Surrogate-model predictions

Crystal  Space group  System  Theory  Remark  Result
monoclinic HfO2  -  Sc on Hf's site next to Ta on Hf's site  ML-estimated HSE06  shallow levels aren't counted  transition level above valence band (0/-1) 4.79 eV
SiC  P63mc  Zn_Si-V_Si pair carrying total charge -4, 4H  ML-predicted HSE06  -  migration barrier 3.58 eV
theta-Al2O3  -  W on Al's site next to a vacancy of O  ML-estimated HSE06  -  charge-neutral pair binding energy 1.39 eV